# Neural-network predictions for known or invented materials

HgNa2GeTe4 (I-42m), T = 300 K by ML-r²SCAN+rVV10 -> frequency below which heat is carried (50%) 26.3 cm-1
RbGe3NbO9 (P-6c2), T = 300 K by ML-DFT (r2SCAN) -> frequency below which heat is carried (50%) 60.3 cm-1
Ca2Mg6ZnSb6 (P-1), at 300 K by ML-r²SCAN+rVV10 -> frequency below which heat is carried (50%) 31.4 cm-1
InAl3B4O12 (R32), T = 300 K by ML-DFT (r2SCAN) -> frequency below which heat is carried (50%) 111 cm-1
Ca8PAu2F21 (P-1), T = 300 K by ML-DFT (r2SCAN) -> frequency below which heat is carried (50%) 43.4 cm-1
Zn12PaRbAs6S2O28 (P4/nmm), T = 300 K by ML-r²SCAN+rVV10 -> frequency below which heat is carried (50%) 39.9 cm-1
GaBeSiN3 (P-1), T = 300 K by ML-DFT (r2SCAN) -> frequency below which heat is carried (50%) 103 cm-1
LiCo2As3O10 (P21/m), at 300 K by ML-r²SCAN+U -> frequency below which heat is carried (50%) 54.0 cm-1
Ga2MgTe4 (I-4), T = 300 K by ML-r²SCAN+rVV10 -> frequency below which heat is carried (50%) 31.3 cm-1
Zr2CdBeAs4 (I-4), T = 300 K by ML-DFT (r2SCAN) -> frequency below which heat is carried (50%) 41.1 cm-1
W2LuCsO8 (P1), T = 300 K by ML-DFT (r2SCAN) -> frequency below which heat is carried (50%) 43.1 cm-1
CaB2O4 (Pbcn), T = 300 K by ML-DFT (r2SCAN) -> frequency below which heat is carried (50%) 164 cm-1
Ir2Se3 (R-3c), T = 300 K by ML-DFT (r2SCAN) -> frequency below which heat is carried (50%) 63.1 cm-1
Ga4P3As (I-42m), T = 300 K by ML-r²SCAN+rVV10 -> frequency below which heat is carried (50%) 57.5 cm-1
GaAgSeO (Cmce), T = 300 K by ML-DFT (r2SCAN) -> frequency below which heat is carried (50%) 47.5 cm-1
SrNi(PO4)2 (P-3), at 300 K by ML-r²SCAN+U -> frequency below which heat is carried (50%) 97 cm-1
NiCu3O6 (C2), T = 300 K by ML-DFT (r2SCAN) -> frequency below which heat is carried (50%) 79.7 cm-1
UZrBaSb3S10 (P2_1), T = 300 K by ML-r²SCAN+rVV10 -> frequency below which heat is carried (50%) 26.2 cm-1
Mg3LaAs3 (P6_3/mmc), T = 300 K by ML-r²SCAN+rVV10 -> frequency below which heat is carried (50%) 55.5 cm-1
BaSrIn2Se5 (Cc), at 300 K by ML-DFT (r2SCAN) -> frequency below which heat is carried (50%) 25.4 cm-1
SrSb2F12 (P-1), at 300 K by ML-r²SCAN+rVV10 -> frequency below which heat is carried (50%) 43.7 cm-1
VRb3S4 (I-43m), T = 300 K by ML-r²SCAN+rVV10 -> frequency below which heat is carried (50%) 31.1 cm-1
GaAgSeTe (Cc), T = 300 K by ML-DFT (r2SCAN) -> frequency below which heat is carried (50%) 27.5 cm-1
Co2FeAu3O6 (C2/m), at 300 K by ML-r²SCAN+U -> frequency below which heat is carried (50%) 78.6 cm-1
MgHg2CdTe4 (I-42m), at 300 K by ML-r²SCAN+rVV10 -> frequency below which heat is carried (50%) 20.9 cm-1
Sr2Na4SiP4 (P2_1/m), T = 300 K by ML-DFT (r2SCAN) -> frequency below which heat is carried (50%) 39.9 cm-1
Ba8Mn8TeS7O4F8 (P-1), at 300 K by ML-DFT (r2SCAN) -> frequency below which heat is carried (50%) 38.2 cm-1
Li6CdB4O10 (P-1), at 300 K by ML-DFT (r2SCAN) -> frequency below which heat is carried (50%) 53.8 cm-1
SnAsSe (P2_13), T = 300 K by ML-DFT (r2SCAN) -> frequency below which heat is carried (50%) 27.5 cm-1
TiFeRuSi (F-43m), at 300 K by ML-DFT (r2SCAN) -> frequency below which heat is carried (50%) 153 cm-1
Sr5RaO6 (C2/m), T = 300 K by ML-DFT (r2SCAN) -> frequency below which heat is carried (50%) 45.1 cm-1
CdC2SbO6 (P1), at 300 K by ML-r²SCAN+U -> frequency below which heat is carried (50%) 43.1 cm-1